# Surrogate-model predictions for materials that may not exist (not calculations)

Calculations on HBa4Sb3O in I4/mcm, No. 140 with ML-r2SCAN+rVV10 yield a formation energy of -1.52 eV atom⁻¹.

Calculations on Hf2Mo3C5 in I4 with ML-r²SCAN yield a formation energy of -0.41 eV atom⁻¹.

With ML-r²SCAN, we obtain for RbMg4P3 in P4/mmm a formation energy of -0.80 eV atom⁻¹.

With ML-r²SCAN, we obtain for Ti15Zn2Ni3Rh2O3 in F-43m, No. 216 a formation energy of -1.02 eV atom⁻¹.

Calculations on TiV2N in P4/nmm, No. 129 with ML-r²SCAN yield a formation energy of -1.02 eV atom⁻¹.

Calculations on olivine-type NaSmGeO4 with ML-r²SCAN yield a formation energy of -2.66 eV atom⁻¹.

Calculations on ZrV5BiS6 in P-6, No. 174 with ML-r²SCAN yield a formation energy of -1.13 eV atom⁻¹.

With ML-r²SCAN, we obtain for SrCu2Sn2 in P4/nmm, No. 129 a formation energy of -0.36 eV atom⁻¹.